# Surrogate-model predictions for real and hypothetical materials

[ML-r2SCAN+rVV10] single-layer WS2 contacted by As(01-12): unrelaxed separation energy per unit area = 0.4 J/m²
[ML-r2SCAN+rVV10] monolayer GaTe on W(111): unrelaxed separation energy per unit area = 3.3 J/m²
[ML-r2SCAN+rVV10] single-layer InSe contacted by VS2: unrelaxed separation energy per unit area = 0.3 J/m²
[ML-r2SCAN+rVV10] single-layer PtTe2 contacted by Co(0001): unrelaxed separation energy per unit area = 1.5 J/m²
[ML-r2SCAN+rVV10] single-layer WSi2N4 contacted by Sn(100): unrelaxed separation energy per unit area = 0.3 J/m²
[ML-r2SCAN+rVV10] monolayer MoTe2 on graphite: unrelaxed separation energy per unit area = 0.3 J/m²
[ML-r2SCAN+rVV10] monolayer phosphorene on Mo(110): unrelaxed separation energy per unit area = 4.8 J/m²
[ML-r2SCAN+rVV10] monolayer ZrSe3 on Tl(0001): unrelaxed separation energy per unit area = 0.9 J/m²
[ML-r2SCAN+rVV10] single-layer arsenene contacted by Re(0001): unrelaxed separation energy per unit area = 1.7 J/m²
[ML-r2SCAN+rVV10] single-layer GeS contacted by RhTe2: unrelaxed separation energy per unit area = 0.3 J/m²
[ML-r2SCAN+rVV10] single-layer MoSSe (S side down) contacted by Cd(0001): unrelaxed separation energy per unit area = 0.5 J/m²
[ML-r2SCAN+rVV10] single-layer h-BN contacted by Co(0001): unrelaxed separation energy per unit area = 0.9 J/m²
[ML-r2SCAN+rVV10] monolayer InSe on Pt(111): unrelaxed separation energy per unit area = 0.9 J/m²
[ML-r2SCAN+rVV10] monolayer SnSe on CoSi2(111): unrelaxed separation energy per unit area = 0.9 J/m²
[ML-r2SCAN+rVV10] single-layer GaS contacted by Mo(110): unrelaxed separation energy per unit area = 1.4 J/m²
[ML-r2SCAN+rVV10] single-layer Bi2Se3 contacted by Pb(110): unrelaxed separation energy per unit area = 0.5 J/m²
[ML-r2SCAN+rVV10] monolayer HfS2 on NiTe2: unrelaxed separation energy per unit area = 0.3 J/m²
[ML-r2SCAN+rVV10] single-layer SnS contacted by Zn(0001): unrelaxed separation energy per unit area = 0.5 J/m²
[ML-r2SCAN+rVV10] single-layer ZrS2 contacted by PdBi2: unrelaxed separation energy per unit area = 0.5 J/m²
[ML-r2SCAN+rVV10] monolayer Sb2Te3 on Pd(110): unrelaxed separation energy per unit area = 2.6 J/m²
[ML-r2SCAN+rVV10] single-layer GaS contacted by TiSe2: unrelaxed separation energy per unit area = 0.2 J/m²
[ML-r2SCAN+rVV10] single-layer GeSe contacted by CoSi2(110): unrelaxed separation energy per unit area = 1.9 J/m²
[ML-r2SCAN+rVV10] single-layer MoSi2N4 contacted by PdTe2: unrelaxed separation energy per unit area = 0.3 J/m²
[ML-r2SCAN+rVV10] single-layer ZrNCl contacted by AuIn2(111): unrelaxed separation energy per unit area = 0.3 J/m²
[ML-r2SCAN+rVV10] single-layer SnO contacted by Ti(10-10): unrelaxed separation energy per unit area = 2.8 J/m²
[ML-r2SCAN+rVV10] single-layer ZrNCl contacted by CoSi2(111): unrelaxed separation energy per unit area = 0.3 J/m²
[ML-r2SCAN+rVV10] single-layer Bi2Te3 contacted by Re(0001): unrelaxed separation energy per unit area = 1.7 J/m²
[ML-r2SCAN+rVV10] monolayer SnS2 on Ag(100): unrelaxed separation energy per unit area = 0.9 J/m²
[ML-r2SCAN+rVV10] single-layer TiS3 contacted by Ti3C2Cl2: unrelaxed separation energy per unit area = 0.3 J/m²
[ML-r2SCAN+rVV10] monolayer SnO on Pt(111): unrelaxed separation energy per unit area = 2.4 J/m²
[ML-r2SCAN+rVV10] single-layer MoSSe (Se side down) contacted by graphite: unrelaxed separation energy per unit area = 0.3 J/m²
[ML-r2SCAN+rVV10] single-layer BiOBr contacted by VTe2: unrelaxed separation energy per unit area = 0.2 J/m²